# Surrogate-model predictions for real and hypothetical materials (not simulated directly)

At the ML-r2SCAN level, a dilute Al solute in Sn [I41/amd] shows an enthalpy of solution from the pure element of 0.38 eV.

According to ML-r2SCAN, a neutral germanium vacancy (V_Ge) in hexagonal Ga2InGe3 [P6/mmm, hexagonal] (μ_Ge at the Ge-rich limit) has a formation energy E_f of 0.56 eV.

According to ML-r2SCAN, the (102) surface of SrNb(BO3)2 [I212121] has an IP of 3.52 eV.

According to ML-r2SCAN+rVV10, La2WO5(O2) [P1] has an effective mass (holes) of 6.9 mₑ.

According to ML-r2SCAN, cubic TlFrF3 [Fm-3m, cubic] has an effective mass (holes) of 0.95 mₑ.

According to ML-r2SCAN, Hf3Ti2Ge5O20 [P21212] has an orientation-averaged linear expansion coefficient α(300 K) of 2.8 10⁻⁶/K.

According to ML-r2SCAN+rVV10, the Co2MnSn(100)/Ta2Se(001) interface (remark: this method failed a lab check) has a work of interfacial separation of 1.51 J/m².

According to ML-r2SCAN with HSE06's shift, non-crystalline B2O3-In2O3-GeO2 (43.8 mol% In2O3 and 9.5 mol% GeO2, balance B2O3) (remark: a learned potential made the glass; this method failed a lab check) has an estimated Tauc gap energy E_T of 3.64 eV.

At the ML-r2SCAN+rVV10 level, rhombohedral BeHgTeSe [R3m, rhombohedral] shows a modulus of rigidity (G) of 24.2 GPa.

At the ML-r2SCAN level, non-crystalline Sn0.82Zr0.18O2 (remark: a learned potential made the glass) shows an ε(0) of 15.7.

According to ML-HSE06 + spin-orbit coupling, the GaAs/In0.25Ga0.75P heterojunction on GaAs(110) (remark: this method failed a lab check) has a conduction band offset (In0.25Ga0.75P relative to GaAs) of 0.22 eV.

According to ML-r2SCAN, SnB4O7 [P-1] has a heat of formation of -2.35 eV per atom.

At the ML-r2SCAN level, a (011)-oriented surface of orthorhombic Co3Fe9Tl4O24 [Cmcm, orthorhombic] shows an IP of 5.70 eV.

At the ML-r2SCAN+U level, Ca4NiO5 [P-3m1] shows an estimated energy gap of 3.64 eV.

At the ML-r2SCAN+rVV10 level, monoclinic ZnAg2Cs2As2 [C2/c, monoclinic] shows an estimated energy gap of 1.54 eV.

At the ML-r2SCAN with HSE06 band edges level, phosphorus-site carbon (C_P) in monoclinic Na3BP2 [P2_1/c, monoclinic] (remark: further charges may be stable) shows a (0/−) level relative to the valence band maximum of 0.98 eV.